Machine-learning estimates, not calculations

surrogate r2SCAN+rVV10 predicts that tetragonal TiAl₃(001) on top of orthorhombic CoGe₂(201) has a work of separation (WoS) of 3.29 J/m^2. surrogate r2SCAN+rVV10 gives tetragonal Sn(101) on top of cubic ScSb(100) a work of separation (WoS) of 0.84 J/m^2. surrogate r2SCAN+rVV10 predicts that cubic AuZn(100) on top of monoclinic Ga₂S₃(010) (remark: this method failed a lab check: work of separation) has a work of separation (WoS) of 1.02 J/m^2. surrogate r2SCAN+rVV10 gives cubic BaSnO₃(100) on top of trigonal SrZn₂As₂(101̄1) a work of separation (WoS) of 1.57 J/m^2. surrogate r2SCAN+rVV10 predicts that fcc Au(111) on top of monoclinic CaGa₄O₇(110) (remark: this method failed a lab check: work of separation) has a work of separation (WoS) of 1.06 J/m^2. surrogate r2SCAN+rVV10 gives tetragonal Mn₂Au(001) on top of cubic Ba₃SnO(100) a work of separation (WoS) of 1.62 J/m^2. surrogate r2SCAN+rVV10 predicts that hexagonal LaCu₂(101̄1) on top of orthorhombic BaCu₂Se₂(101) (remark: this method failed a lab check: work of separation) has a work of separation (WoS) of 1.46 J/m^2. surrogate r2SCAN+rVV10 gives Na(110) bonded to HfSiO₄(100) (remark: this method failed a lab check: a work of adhesion's change between two substrates) an interfacial cleavage energy of 0.68 J/m^2.